Compound	Space group	Case	Functional	Remark	Result
InP/InₓGa₁₋ₓSb (x = 0.125) interface on InP(001)	-	-	ML-HSE06 + spin-orbit coupling	this method failed a lab check	hole barrier from the first layer into the second -1.32 eV
K3SrNp2O9	P3m1	-	ML-DFT-r2SCAN	-	mean electron mass 12.1 electron masses
TiMg₃	#139	-	ML-DFT-r2SCAN	-	shear modulus 34.9 GPa
Nb₃Te₄ (101̄0)/CdCN₂ (011̄2) stack	-	-	ML-r2SCAN+rVV10 with HSE06 band edges	this method failed a lab check	electron barrier 1.63 eV
Na2Ni2TeO6	C2/m	(20-1) surface	ML-RPBE	-	adsorption energy of H by RPBE 0.01 eV
MgInBiTe	P2/m	-	ML-r2SCAN+rVV10	-	energy of formation -0.41 eV per atom
schreibersite (triiron phosphide)	-	(103) surface	ML-DFT-r2SCAN	-	surface energy 1.83 J/m²
AlₓGa₁₋ₓSb (x = 0.5)/InₓGa₁₋ₓSb (x = 0.0625) interface on GaSb(001)	-	-	ML-HSE06 + spin-orbit coupling	this method failed a lab check	electron barrier from the first layer into the second -0.45 eV
zinc gallium oxide	#62	interchange of one Zn atom and one Ga atom, charge: 0	ML-DFT-r2SCAN	-	energy to exchange two nearby atoms 0.90 eV
Mg₅In₃	#19	neutral In vacancy, In-rich growth conditions	ML-DFT-r2SCAN	-	defect formation energy 0.65 eV
β-AlₓIn₁₋ₓGaO₃ (x = 0.75)/β-AlGaO₃ interface on β-Al₀.₂₅Ga₁.₇₅O₃(010)	-	-	an ML model of a dielectric-dependent hybrid + spin-orbit coupling	this method failed a lab check	hole barrier from the first layer into the second 0.03 eV
NbCaSn	#62	interchange of one Nb atom and one Ca atom, charge: 0	ML-DFT-r2SCAN	-	energy to exchange two nearby atoms 1.93 eV
Nb₂VSb	#131	-	ML-DFT-PBEsol	-	resistivity at 300 K 79 μΩ cm
YAg on 3C-SiC(001)	-	-	ML-r2SCAN with HSE06 band edges	this method failed a lab check	electron barrier 0.40 eV
Ag₆Se₂S	#157	(21̄1̄1) surface	ML-r2SCAN+rVV10	-	surface energy 0.46 J/m²
CaSr7Hg8O16	C2/m	-	ML-DFT-PBEsol	-	bulk modulus 56 GPa